* tetragonal ordered Hf₀.₅Zr₀.₅Zn₃ in P4/mmm: ML-r²SCAN longitudinal sound speed 4.36 km/s
* cubic TiRuIrPd in F4̄3m: ML-r²SCAN longitudinal sound speed 5.65 km/s
* monoclinic NaAl₂Si₂Sn₅Pt₂ in Pm: ML-r²SCAN longitudinal sound speed 4.15 km/s
* AcAlO3 in R-3: ML-r²SCAN+U longitudinal sound speed 5.73 km/s
* La8As3P4 in C2/m: ML-r²SCAN+rVV10 longitudinal sound speed 4.66 km/s
* Mg2Pt2Rh3 in C2/m: ML-r²SCAN longitudinal sound speed 4.91 km/s
* monoclinic Ag₂Pb₃F₈ in C2/m: ML-r²SCAN+U longitudinal sound speed 2.73 km/s
* trigonal BaNbVO₆ in P3̄1c: ML-r²SCAN longitudinal sound speed 5.64 km/s